Machine-learning estimates, not calculations

Calculations on LaMg2(110) (Fd-3m)/RbHoO2(0001) (R-3m) with ML-r2SCAN+rVV10 (remark: this method failed a lab check: work of separation) yield a work of separation of 0.3 J/m².
With ML-r2SCAN+rVV10, we obtain for TaN(11-20) (P-62m)/YSi2(001) (I41/amd) a work of separation of 1.8 J/m².
With ML-r2SCAN+rVV10, we obtain for PtTe2(0001) (P-3m1)/ThSe(100) (Fm-3m) a work of separation of 1.1 J/m².
Calculations on HfW2(100) (Fd-3m)/HoTl(110) (Pm-3m) with ML-r2SCAN+rVV10 yield a work of separation of 3.5 J/m².
Calculations on ZnS(110) (F-43m)/Gd2O3(110) (Ia-3) with ML-r2SCAN+rVV10 yield a work of separation of 1.1 J/m².
With ML-r2SCAN+rVV10, we obtain for P63/mmc Hf(0001) on Pnma Ru2Si(001) a work of separation of 5 J/m².
With ML-r2SCAN+rVV10, we obtain for Pm-3m BaSnO3(100) on Fm-3m NaH(100) a work of separation of 1.5 J/m².
Calculations on Fm-3m Co2MnAl(111) on R-3m KBiS2(11-20) with ML-r2SCAN+rVV10 (remark: this method failed a lab check: work of separation) yield a work of separation of 2 J/m².
With ML-r2SCAN+rVV10, we obtain for PbI2(0001) (P63mc)/SrSb2O6(11-20) (P-31m) a work of separation of 0.3 J/m².
With ML-r2SCAN+rVV10, we obtain for LaAlO3(11-20) (R-3c)/ScTaO4(110) (P2/c) a work of separation of 2.1 J/m².
With ML-r2SCAN+rVV10, we obtain for P4mm BaTiO3(110) on Fd-3m CoCr2O4(110) a work of separation of 2.8 J/m².
Calculations on Fd-3m SrPd2(100) on Fm-3m HoN(100) with ML-r2SCAN+rVV10 (remark: this method failed a lab check: work of separation) yield a work of separation of 1.5 J/m².
Calculations on Pnma IrSi(101) on Pa-3 CuS2(100) with ML-r2SCAN+rVV10 yield a work of separation of 1.3 J/m².
With ML-r2SCAN+rVV10, we obtain for CuZn(110) on LaAlO3(10−10) (rhombohedral perovskite structure) (remark: this method failed a lab check: a work of adhesion's change between two substrates) a work of separation of 0.8 J/m².
With ML-r2SCAN+rVV10, we obtain for Y3Ge5(001) (Fdd2)/Sn(100) (I41/amd) a work of separation of 1.1 J/m².
With ML-r2SCAN+rVV10, we obtain for V3Si(100) (Pm-3n)/ScB2(10-11) (P6/mmm) a work of separation of 4.3 J/m².